Estimated by a model fitted to DFT

{"compound": "Fm-3m Cu(110) on P42/mnm Ti2N(110)", "method": "estimated r2SCAN+rVV10", "work of separation (WoS) [J/m^2]": 4}
{"compound": "film of cubic BaS (100) on spinel ZnAl2S4 (100)", "method": "estimated r2SCAN+rVV10", "work of separation (WoS) [J/m^2]": 0.4}